{"compound": "Y7ZnBr12", "space_group": "R-3, No. 148", "method": "ML-r2SCAN+rVV10", "mean electron mass [m_e]": 1.80}
{"compound": "BiIn2TaO8", "space_group": "Cmmm, No. 65", "method": "ML-r²SCAN", "mean electron mass [m_e]": 0.30}
{"compound": "MgZn4Al10O20", "space_group": "R3m, No. 160", "method": "ML-r²SCAN", "mean electron mass [m_e]": 0.41}
{"compound": "C24H31ZrN9Tl", "space_group": "R3m", "method": "ML-r2SCAN+rVV10", "mean electron mass [m_e]": 15.4}
{"compound": "Tl(BrO3)3", "space_group": "R-3, No. 148", "method": "ML-r2SCAN+rVV10", "mean electron mass [m_e]": 1.17}
{"compound": "Cs2Sn2Te2S", "space_group": "C2/m, No. 12", "method": "ML-r2SCAN+rVV10", "mean electron mass [m_e]": 0.32}
{"compound": "H3AlO3", "space_group": "P-1, No. 2", "method": "ML-r2SCAN+rVV10", "mean electron mass [m_e]": 0.48}
{"compound": "CsBa2NpO5", "space_group": "Immm, No. 71", "method": "ML-r²SCAN", "mean electron mass [m_e]": 11.0}
{"compound": "LiNiInF6", "space_group": "Pm, No. 6", "method": "ML-r2SCAN+U", "mean electron mass [m_e]": 0.61}
{"compound": "Fr2WO4", "space_group": "R3, No. 146", "method": "ML-r²SCAN", "mean electron mass [m_e]": 0.50}
{"compound": "NaTlCdCl6", "space_group": "P-31c, No. 163", "method": "ML-r2SCAN+rVV10", "mean electron mass [m_e]": 0.94}
{"compound": "ZnBi2O3Br2", "space_group": "Pnma", "method": "ML-r2SCAN+rVV10", "mean electron mass [m_e]": 0.58}
{"compound": "C5H5FeIN3O2", "space_group": "P21/c, No. 14", "method": "ML-r2SCAN+rVV10", "mean electron mass [m_e]": 16.4}
{"compound": "BiCrO4", "space_group": "P42/m, No. 84", "method": "ML-r2SCAN+U", "mean electron mass [m_e]": 2.40}
{"compound": "Al2VCl2F2", "space_group": "C2/m, No. 12", "method": "ML-r2SCAN+U+rVV10", "mean electron mass [m_e]": 0.87}
{"compound": "MoOF", "space_group": "C2/m, No. 12", "method": "ML-r2SCAN+U", "mean electron mass [m_e]": 2.8}
{"compound": "MgHfN2", "space_group": "I41/amd", "method": "ML-HSE06 with spin-orbit coupling where it matters, over all directions", "mean electron mass [m_e]": 0.277}
{"compound": "RbHfInCu2Te5Br2", "space_group": "C2/m, No. 12", "method": "ML-r²SCAN", "mean electron mass [m_e]": 0.67}
{"compound": "TmPO3", "space_group": "P-3m1, No. 164", "method": "ML-r²SCAN", "mean electron mass [m_e]": 0.96}
{"compound": "Cs2CaBr5", "space_group": "P4/mmm, No. 123", "method": "ML-r2SCAN+U+rVV10", "mean electron mass [m_e]": 3.9}
{"compound": "B7O3N5", "space_group": "R3m, No. 160", "method": "ML-r²SCAN", "mean electron mass [m_e]": 0.62}
{"compound": "BaSrBiNbO6", "space_group": "P222, No. 16", "method": "ML-r²SCAN", "mean electron mass [m_e]": 0.88}
{"compound": "MgHg3S2O2", "space_group": "Fmmm", "method": "ML-r2SCAN+rVV10", "mean electron mass [m_e]": 0.209}
{"compound": "NaAuO2", "space_group": "Pmmm, No. 47", "method": "ML-r²SCAN", "mean electron mass [m_e]": 0.69}